# Properties predicted by machine learning for materials that may not exist (not calculations)

| crystal | space group | case | functional | migration barrier [eV] |
|---|---|---|---|---|
| monoclinic BaIrO3 | C2/m, #12 | O vacancy (V_O) diffusion, ion charge: -2, path: the easiest | ML-r²SCAN on a learned potential's paths | 1.72 |
| tetragonal Cu2SrGeS4 | I-42m, #121 | Cu vacancy (V_Cu) diffusion, ion charge: 1, path: the easiest | ML-HSE06 on a learned potential's paths | 0.78 |
| orthorhombic Sr3SnO4 | Pbcm, #57 | diffusion of interstitial Sn, ion charge: 1, path: the easiest | ML-r²SCAN on a learned potential's paths | 0.49 |
| Li8N2Se | I41md | Se migration by the vacancy mechanism, charge: 3, path: the easiest | ML-r²SCAN on a learned potential's paths | 1.60 |
| orthorhombic Ca5Ge2As6 | Pbam, #55 | Ca vacancy (V_Ca) diffusion, ion charge: 2, path: the easiest | ML-HSE06 on a learned potential's paths | 0.55 |
| trigonal Mo3N4H | P3m1, #156 | diffusion of interstitial N, path: the easiest | ML-r²SCAN on a learned potential's paths | 1.32 |
| Ge2SeS | Pm | S migration by the vacancy mechanism, charge: -2, path: the easiest | ML-HSE06 on a learned potential's paths | 0.85 |
| rhombohedral RbNbSe2 | R3m, #160 | Nb vacancy (V_Nb) diffusion, ion charge: 2, path: the easiest | ML-HSE06 on a learned potential's paths | 1.90 |
| V6Ir5 | P63/mmc | V migration by the vacancy mechanism, path: the easiest | ML-r²SCAN on a learned potential's paths | 1.46 |
| ZnSi2 | I4/mcm | Zn migration by the vacancy mechanism, path: the easiest | ML-r²SCAN on a learned potential's paths | 0.47 |
| rhombohedral Sr10NpTaN10 | R3m, #160 | Sr vacancy (V_Sr) diffusion, ion charge: 2, path: the easiest | ML-HSE06 on a learned potential's paths | 0.96 |
| rhombohedral Rb3Te4 | R-3m, #166 | Te vacancy (V_Te) diffusion, path: the easiest | ML-r²SCAN+rVV10 on a learned potential's paths | 0.58 |
| triclinic Ca2GaSb(BO3)4 | P-1, #2 | Ca vacancy (V_Ca) diffusion, ion charge: 1, path: the easiest | ML-r²SCAN on a learned potential's paths | 2.50 |
| orthorhombic Au3TiIn | Cmcm, #63 | Au vacancy (V_Au) diffusion, path: the easiest | ML-r²SCAN on a learned potential's paths | 0.54 |
| orthorhombic Nb2O5 | P2_12_12, #18 | O vacancy (V_O) diffusion, ion charge: -2, path: the easiest | ML-r²SCAN on a learned potential's paths | 0.85 |
| orthorhombic Y3ScO6 | Ibca, #73 | Sc vacancy (V_Sc) diffusion, ion charge: 2, path: the easiest | ML-HSE06 on a learned potential's paths | 2.31 |
| tetragonal Mg4Cu5C | P4/mmm, #123 | diffusion of interstitial Cu, path: the easiest | ML-r²SCAN on a learned potential's paths | 0.17 |
| MgNiFe4O8 | R3m | Fe migration by the vacancy mechanism, charge: 2, path: the easiest | ML-r²SCAN on a learned potential's paths | 1.03 |
| orthorhombic Sr2CaMn6O9 | Immm, #71 | Sr vacancy (V_Sr) diffusion, ion charge: 2, path: the easiest | ML-r²SCAN on a learned potential's paths | 1.65 |
| orthorhombic IrPdGe2 | Pmc2_1, #26 | diffusion of interstitial Ir, path: the easiest | ML-r²SCAN on a learned potential's paths | 1.19 |
| MnSiO3 | P-1 | Mn migration by the vacancy mechanism, charge: 2, path: the easiest | ML-HSE06 on a learned potential's paths | 1.01 |
| MnPt7 | Fm-3m | Pt migration by the interstitial mechanism, path: the easiest | ML-r²SCAN on a learned potential's paths | 0.70 |
| rhombohedral TaMo | R-3, #148 | Mo vacancy (V_Mo) diffusion, path: the easiest | ML-r²SCAN on a learned potential's paths | 1.80 |
| trigonal Ce5S6 | P-3m1, #164 | S vacancy (V_S) diffusion, path: the easiest | ML-r²SCAN+rVV10 on a learned potential's paths | 1.78 |